The following values are all machine-learning estimates of the named functional's results, rather than calculations or measurements. Some random noise has been added.

Estimated r2SCAN | Te substituting for Si sitting between the amorphous Ga0.7La0.3O1.5 film and the Si(001) surface (remark: an idealized interface; a learned potential made the glass) | segregation energy (best interface site versus semiconductor bulk, negative values favour pile-up) | about -0.86 eV
For the pairing energy (isolated neutral defects minus neutral pair, positive if bound) for Nb substituting for Si paired with substitutional P on the Si site at nearest-neighbour distance in SiGe, ordered as zinc blende (the real alloy is random), the estimated HSE06 value is 0.82 eV.
If you need the interfacial dopant segregation energy for the NiGe/Ge(111) heterointerface hosting substitutional Mg (remark: an idealized interface), estimated r2SCAN gives about -1.6 eV.
Estimated HSE06 predicts the pair binding strength (energy by which the neutral pair lies below its separate neutral constituents) for the nearest-neighbour pair of one In atom in place of a host Sn atom and interstitial Cl in SnO to be about 1.6 eV.
The estimated r2SCAN prediction for the relaxed separation energy per unit area of Bi(0001) in contact with WO3(-101) (monoclinic tungsten trioxide structure) across an interface containing S at a coverage of 1/2 ML (remark: not checked against measurements) is 0.37 J/m2.
For Mo at an interstitial site added to a single Te4V defect in Ge (Fd-3m) (remark: all defects neutral), the estimated HSE06 incremental interstitial binding energy is 0.93 eV.
